At the ML-HSE06 level, monoclinic Rb3SrTa4(PO4)8 (Cm) shows an estimated minimum direct band gap of 0.98 eV.

According to ML-HSE06, CrUO6 (C2/m) has an estimated minimum direct band gap of 3.46 eV.

According to ML-HSE06, Zn38TeSe31S6 (P-6) has an estimated minimum direct band gap of 2.17 eV.

At the ML-r2SCAN level, tetragonal Ca9Y4Co12P6O48 (P4/mmm) shows an estimated minimum direct band gap of 0.67 eV.

At the ML-r²SCAN+rVV10 level, La3YSb4Se16 (P1) shows an estimated minimum direct band gap of 0.90 eV.

According to ML-r2SCAN, monoclinic Ga2GeO4 (C2/m) has an estimated minimum direct band gap of 2.83 eV.

According to ML-r²SCAN+U+rVV10, orthorhombic BiS(SH) (Pmn2_1) has an estimated minimum direct band gap of 1.82 eV.

At the ML-HSE06+D3 level, Li5PS4Cl2 (C2/m) shows an estimated minimum direct band gap of 3.82 eV.

At the ML-HSE06 level, tetragonal Al2SiSe (I-42d) shows an estimated minimum direct band gap of 2.00 eV.

According to ML-r²SCAN+rVV10, MgZnSe2 (P-4m2) has an estimated minimum direct band gap of 2.42 eV.

At the ML-r²SCAN+rVV10 level, monoclinic ordered GeMo0.5W0.5Se5 (C2) shows an estimated minimum direct band gap of 1.09 eV.

According to ML-r2SCAN, rhombohedral Cu3NbSeS3 (R3m) has an estimated minimum direct band gap of 2.15 eV.